According to ML-r2SCAN, ZrMo2 on top of CdTe(001) has an interface energy of 0.57 J/m².

At the ML model of a learned potential level, glassy Ga11Sb15Te74 (at.%) shows a density of 5.79 g/cm³.

According to ML-r2SCAN, the (110) surface plane of BaGeAs2 (space group I-42d) (from the bulk band edges) has an ionization energy of 3.47 eV.

At the ML-r2SCAN level, CaRhMg (space group P-62m) shows a phonon-limited resistivity at 300 K of 20.3 μΩ cm.

According to ML-r2SCAN+rVV10, CuInHfSe3 (space group Cmcm) has a bulk modulus of 43.3 GPa.

According to ML-HSE06 with spin–orbit coupling, Cd0.625Mg0.375S/Al0.0625Ga0.9375As on ZnS0.4Te0.6(110) (remark: this method failed a lab check) has a hole barrier from the first layer into the second of -1.83 eV.

At the ML-r2SCAN+rVV10 level, CsLiTlI3 (space group P21/m) shows an energy of formation of -1.27 eV/atom.

At the ML model of the study of adsorption in HSE06 (starting from r2SCAN's structures) level, the (301) surface of VMo2Mn5B2 (space group P4/mbm) shows an adsorption energy of CO by HSE06 of -2.30 eV.